Machine-learning estimates, not calculations

Formula; Symmetry; Case; Method; Remark; Result
2H-WS2; -; La_W-Mg_W complex; ML-estimated HSE06; shallow levels aren't counted; ε(0/-1) above the valence band maximum 0.49 eV
monoclinic ZrO2; -; Li at an interstitial site and C at a site normally held by O side by side; estimated HSE06; -; neutral binding energy 2.6 eV
4H-SiC; P63mc; carbon vacancy next to an extra, interstitial chlorine atom; estimated HSE06; -; pair binding energy (v_C(0) + Cl_i(-1) → v_C–Cl_i(-1)) 3.37 eV
bixbyite In2O3; -; complex of Al replacing an In atom and a Mo atom occupying an In site; surrogate HSE06; -; binding energy (positive if they attract) (between neutral defects) 0.01 eV
Sc2O3; -; Ag_i in the 0 charge state, bixbyite; estimated r2SCAN; -; migration barrier 1.13 eV
cuprite Cu2O; -; nearest-neighbor pair of W at a Cu site and a F_O substitution; ML-HSE06; -; pair binding energy (F_O(+1) + W_Cu(+1) → F_O–W_Cu(+2)) -0.66 eV
wurtzite AlN; P63mc; Al_N-Mg_Al complex; estimated HSE06; -; neutral complex dissociation energy 3.32 eV
quartz-type GeO2; -; vacancy of Ge next to a vacancy of Ge; ML-predicted HSE06; -; complex binding energy for total charge -1 2.45 eV